A fitted model's guesses for materials that may not exist (not calculations):

PF3BF3 in Cmc21 was studied in ML-DFT-r2SCAN, where its high-frequency dielectric constant ε∞ (r2SCAN) equals 1.95.
chalcopyrite-type LiPN₂ was studied in ML-DFT-r2SCAN, where its high-frequency dielectric constant ε∞ (r2SCAN) equals 4.01.
Within ML-r2SCAN+U and HSE06, MoNpSr₂O₆ in P2₁/c, monoclinic is found to have an ε∞ of 5.01.
CuInTi₇LuBaO₁₈ in P-1, triclinic was studied in ML-r2SCAN+U and HSE06, where its ε∞ equals 4.63.
Within ML-r2SCAN and r2SCAN+rVV10, CrCuCOCl₄ in C222, orthorhombic is found to have an ε∞ of 3.29.
Within ML-DFT-HSE06, Sr₃H₄KCl₇O in P2₁, monoclinic is found to have an ε∞ of 2.59.
Within ML-DFT-r2SCAN, aluminium telluride in Imm2, orthorhombic is found to have a high-frequency dielectric constant ε∞ (r2SCAN) of 7.00.
CrSi₂P₄ in R3m, rhombohedral was studied in ML-r2SCANh, where its ε∞ equals 12.6.
PtZn₂O₄ in Pnnm, orthorhombic was studied in ML-DFT-r2SCAN, where its ε∞ equals 5.99.
Hg₃Ni₂MnRb₆S₉ in I-4m2, tetragonal was studied in ML-DFT-r2SCAN, where its ε∞ equals 5.19.
GaY₅S₈ in C2/m, monoclinic was studied in ML-DFT-r2SCAN, where its ε∞ equals 6.17.
Al3Ga3SiSe5S3 in P3 was studied in ML-r2SCAN and r2SCAN+rVV10, where its ε∞ equals 5.92.
ZnCd₅O₆ in C2/m, monoclinic was studied in ML-DFT-r2SCAN, where its high-frequency dielectric constant ε∞ (r2SCAN) equals 6.02.
GaZn₂AgSe₄ in I-42m, tetragonal was studied in ML-DFT-r2SCAN, where its ε∞ equals 7.05.
ZrHf₂SiO₈ in I-42m, tetragonal was studied in ML-DFT-r2SCAN, where its high-frequency dielectric constant ε∞ (r2SCAN) equals 4.48.
barium fluoride in P6₃/mmc, hexagonal was studied in ML-r2SCAN and HSE06, where its ε∞ equals 2.41.
Ta₂Ra₂O₇ in Cmcm, orthorhombic was studied in ML-DFT-r2SCAN, where its high-frequency dielectric constant ε∞ (r2SCAN) equals 4.31.
gallium monochloride in Cmcm, orthorhombic was studied in ML-HSE06, on the structure from rev-vdW-DF2, where its HSE06 electronic dielectric constant equals 6.07.
Within ML-r2SCAN and r2SCAN+rVV10, Al₅P₃Te₃ in Pmm2, orthorhombic is found to have an ε∞ of 7.74.
FePS4 in Pm was studied in ML-PBEsol+U, where its ε∞ equals 7.10.
SnAg₂SrS₄ in I222, orthorhombic was studied in ML-DFT-r2SCAN, where its high-frequency dielectric constant ε∞ (r2SCAN) equals 6.27.
Within ML-r2SCAN and r2SCAN+rVV10, lanthanum(III) sulfide in Pnma, orthorhombic is found to have an ε∞ of 6.83.
Sr₂NaSbTe in P4/nmm, tetragonal was studied in ML-DFT-HSE06, where its ε∞ equals 6.54.
ordered YSn₀.₇₅Ge₂.₂₅N₃ in Ibam, orthorhombic was studied in ML-DFT-HSE06, where its ε∞ equals 8.5.
Within ML-DFT-HSE06, MnGdCsSe₃ in Cmcm, orthorhombic is found to have an ε∞ of 4.88.
Within ML-DFT-r2SCAN, CsBaSb in P63/mmc is found to have a high-frequency dielectric constant ε∞ (r2SCAN) of 7.55.
Mg₂ScO₅B in Pbam, orthorhombic was studied in ML-DFT-r2SCAN, where its ε∞ equals 3.24.
Within ML-r2SCAN and r2SCAN+rVV10, BeTl₂SiSe₄ in I-42m, tetragonal is found to have an ε∞ of 8.0.
SrCa3Ti4O12 in I4mm was studied in ML-r2SCANh, where its ε∞ equals 5.03.
Within ML-DFT-r2SCAN, strontium azide in P2₁/m, monoclinic is found to have an ε∞ of 2.85.
Rb3Cr(PO4)2 in P1 was studied in ML-DFT-HSE06, where its ε∞ equals 2.59.
Within ML-DFT-r2SCAN, Zn₃CaO₄ in P6₃mc, hexagonal is found to have a high-frequency dielectric constant ε∞ (r2SCAN) of 3.91.